Surrogate-model predictions

estimated hybrid DFT (HSE06) run on beta-Si3N4 [P63/m], Be on Si's site next to interstitial Li finished: Eb (positive if bound) for neutral defects = 5.86 eV